However they are worded, all statements below give machine-learned estimates of the named method's results, not calculations or measurements. Some random noise has been added.

Within the surrogate DFT-HSE06 approximation, the binding energy Eb (positive if bound) for neutral defects for a hydrogen–platinum defect pair (H(Si)–Pt(i)) in zinc-blende Si0.5Ge0.5 (an ordered alloy) takes the value 2.75 eV.
In surrogate DFT-HSE06, the binding energy (positive if they attract) (between neutral defects) associated with the complex formed by copper at a substitutional site and a copper interstitial defect in diamond-cubic Ge is about 1.14 eV.
Surrogate DFT-HSE06 predicts the pairing energy for neutral defects (positive if bound) for a defect pair of a substitutional Ba atom and a substitutional As atom (Ba<sub>Si</sub>–As<sub>Si</sub>) in Si-I to be about 2.2 eV.
Modelling a Cu–La defect pair (Cuᵢ–La_Si) in zinc-blende Si₀.₅Ge₀.₅ (an ordered alloy) with surrogate DFT-HSE06, one finds that the E_bind (positive = bound) for neutral defects is about 2.2 eV.
With surrogate DFT-HSE06, the binding energy (positive if they attract) (between neutral defects) for interstitial Al next to interstitial W in zinc-blende SiGe (F-43m, an ordered alloy) is 1.09 eV.
Q: What is the surrogate DFT-HSE06 neutral-interstitial binding energy for the nickel interstitial bound to a vacant site bordered by one S in substitutional positions in diamond cubic Si? A: 3.11 eV.
The total neutral-cluster binding energy for a vacancy whose nearest neighbours include one B and three Ga in Si, according to surrogate DFT-HSE06, is 4.85 eV.
Next is the chlorine interstitial added to a vacancy with two Sb on neighbouring lattice sites in Ge, where surrogate DFT-HSE06 puts the interstitial trapping energy (energy before capture minus energy after, neutral charge states throughout) at 2.4 eV.
Result for the iron interstitial attached to the vacancy-dopant cluster GeV in diamond cubic Si (Fd-3m), surrogate DFT-HSE06 level, trap binding energy (last interstitial only, all species neutral, positive if trapped): 3.67 eV.
In the surrogate DFT-HSE06 description of one tantalum atom in an interstitial position bound to a dopant-vacancy complex of composition SeV in diamond-cubic germanium (#227), the interstitial binding energy (relative to the existing neutral cluster and a distant neutral interstitial, positive if bound) is about 3.07 eV.
Estimated total vacancy-dopant binding energy for the vacancy-dopant cluster C3PV in diamond-cubic Ge (remark: all defects neutral) (surrogate DFT-HSE06): 2.11 eV.
The surrogate DFT-HSE06 total association energy (energy released when the vacancy and all dopants come together, all species neutral) for a complex of one vacancy and two Be and one C on adjoining lattice sites in diamond cubic Si (Fd-3m) is 3.3 eV.
The surrogate DFT-HSE06 prediction for the interstitial-to-cluster binding energy of vanadium at an interstitial site bound to a vacancy decorated with four In on adjacent substitutional sites in diamond cubic elemental silicon (remark: all defects neutral) is 1.2 eV.
Entry for the B2Bi2V complex in diamond cubic Si (Fd-3m): surrogate DFT-HSE06 overall cluster binding energy (all species neutral, positive when more stable than the fully separated parts) = 5.7 eV.
Method: surrogate DFT-HSE06; property: pairing energy for neutral pair from neutral constituents (> 0 is attractive); structure: an Al-on-Ge substitution neighboring a Sc-on-Ge substitution in zinc-blende Si₀.₅Ge₀.₅ (alloy with ordered site occupancy); value: about 0.3 eV.
